Rough figures, taken from calculations and perturbed at random

Q: What does approximate HSE06 give for Al on Hf's site next to Mg on Hf's site in HfO2 (space group Pca21)?
A: The Eb (energy released on pairing) for Fermi energy at the conduction band edge is 0.26 eV.

Task: estimate the approximate HSE06 result for the Al_Zn–V_Zn pair in sphalerite zinc telluride.
Answer: Eb (energy released on pairing) for (Al_Zn-V_Zn)⁻¹ from Al_Zn⁺¹ + V_Zn⁻² 0.19 eV

Task: estimate the approximate HSE06 result for the C_O–Ge_Ga pair in monoclinic gallium(III) oxide.
Answer: Eb (energy released on pairing) for (C_O-Ge_Ga)⁺¹ from C_O⁰ + Ge_Ga⁺¹ 0.27 eV

Task: estimate the approximate HSE06 result for the C_O–Ti_Hf pair in HZO (space group Pc) (ordered alloy).
Answer: Eb (energy released on pairing) for neutral defects 1.21 eV

Q: What does approximate HSE06 give for the P_In–P_In pair in zinc-blende indium(III) phosphide?
A: The Eb (energy released on pairing) for Fermi energy at the conduction band edge is 0.92 eV.

Q: What does approximate HSE06 give for the F_O–V_Si pair in sinoite (disilicon dinitride oxide) (remark: F_O–v_Si(-3) may not be converged; v_Si(-4) may not be converged; v_Si can rearrange into a lower defect)?
A: The Eb (energy released on pairing) for Fermi energy at the conduction band edge is -0.28 eV.

Task: estimate the approximate HSE06 result for the As_Si–F_i pair in α-quartz silicon dioxide (space group P3221) (remark: F_i can rearrange into a lower defect).
Answer: Eb (energy released on pairing) for neutral defects 4.25 eV

Task: estimate the approximate HSE06 result for Al on Ga's site next to Si on Ga's site in InGaZnO4 (space group P2/m) (an ordered alloy).
Answer: Eb (energy released on pairing) for (Al_Ga-Si_Ga)⁺¹ from Al_Ga⁰ + Si_Ga⁺¹ -0.46 eV

Task: estimate the approximate HSE06 result for O on P's site next to a vacancy of P in zinc-blende GaP (space group F-43m) (remark: O_P–v_P(-2) can rearrange into a lower defect; O_P–v_P can rearrange into a lower defect; v_P(-3) can rearrange into a lower defect; v_P can rearrange into a lower defect; a lower state of v_P(-3) may be missing).
Answer: Eb (energy released on pairing) for Fermi energy at the conduction band edge 0.49 eV

Task: estimate the approximate HSE06 result for the Mn_Ga–V_Ga pair in hexagonal gallium(III) nitride.
Answer: Eb (energy released on pairing) for Fermi energy at the valence band edge 0.17 eV

Task: estimate the approximate HSE06 result for C on N's site next to interstitial O in β-Si3N4 (space group P63/m) (remark: the host may rearrange around C_N–O_i(-3); the host may rearrange around O_i(-2)).
Answer: Eb (energy released on pairing) for (C_N-O_i)⁻³ from C_N⁻¹ + O_i⁻² -0.82 eV

Task: estimate the approximate HSE06 result for the Li_Be–H_i pair in α-beryllia.
Answer: Eb (energy released on pairing) for (Li_Be-H_i)⁰ from Li_Be⁻¹ + H_i⁺¹ 1.33 eV

Task: estimate the approximate HSE06 result for the F_O–F_i pair in monoclinic zirconium dioxide (remark: F_O–F_i can rearrange into a lower defect; the host may rearrange around F_i(0); F_i can rearrange into a lower defect).
Answer: Eb (energy released on pairing) for neutral defects 4.26 eV

Task: estimate the approximate HSE06 result for the F_O–Zn_In pair in bixbyite indium(III) oxide (space group Ia-3).
Answer: Eb (energy released on pairing) for (F_O-Zn_In)⁺¹ from F_O⁺¹ + Zn_In⁰ 0.16 eV

Q: What does approximate HSE06 give for the P_C–N_i pair in 4H-silicon carbide (remark: N_i can rearrange into a lower defect)?
A: The Eb (energy released on pairing) for Fermi energy at the conduction band edge is 0.81 eV.

Q: What does approximate HSE06 give for the S_As–V_As pair in ZB gallium(III) arsenide (remark: the host may rearrange around S_As–v_As(0); S_As–v_As can rearrange into a lower defect; v_As can rearrange into a lower defect)?
A: The Eb (energy released on pairing) for (S_As-V_As)⁰ from S_As⁺¹ + V_As⁻¹ is 0.1 eV.

Task: estimate the approximate HSE06 result for the Sn_Si–Fe_i pair in diamond cubic silicon (space group Fd-3m).
Answer: Eb (energy released on pairing) for (Sn_Si-Fe_i)⁰ from Sn_Si⁰ + Fe_i⁰ 0.19 eV

Task: estimate the approximate HSE06 result for the Ge_La–Zr_La pair in hexagonal lanthana (remark: Ge_La–Zr_La(0) has rearranged away from the named sites; the host may rearrange around Ge_La–Zr_La(0); a level of Zr_La(0) may be missing).
Answer: Eb (energy released on pairing) for neutral defects 2.61 eV

Task: estimate the approximate HSE06 result for the As_C–Ge_C pair in carbon (space group Fd-3m) (remark: As_C–Ge_C(-1) has rearranged away from the named sites; the host may rearrange around As_C–Ge_C(-1)).
Answer: Eb (energy released on pairing) for (As_C-Ge_C)⁻¹ from As_C⁰ + Ge_C⁰ + e⁻ -0.09 eV

Q: What does approximate HSE06 give for the F_O–Na_Sn pair in romarchite (stannous oxide)?
A: The Eb (energy released on pairing) for Fermi energy at the valence band edge is 0.66 eV.

Task: estimate the approximate HSE06 result for the Ga_Zn–V_O pair in wurtzite zinc(II) oxide (space group P63mc).
Answer: Eb (energy released on pairing) for (Ga_Zn-V_O)⁺¹ from Ga_Zn⁺¹ + V_O⁰ -0.43 eV

Task: estimate the approximate HSE06 result for the As_Ge–Sn_Ge pair in α-germanium.
Answer: Eb (energy released on pairing) for Fermi energy at the valence band edge -0.19 eV

Task: estimate the approximate HSE06 result for the Na_Ca–V_F pair in fluorite calcium fluoride.
Answer: Eb (energy released on pairing) for (Na_Ca-V_F)⁻¹ from Na_Ca⁻¹ + V_F⁰ 0.18 eV

Task: estimate the approximate HSE06 result for the Y_Zr–V_O pair in zirconium orthosilicate (space group I41/amd).
Answer: Eb (energy released on pairing) for (Y_Zr-V_O)⁻¹ from Y_Zr⁻¹ + V_O⁰ -0.04 eV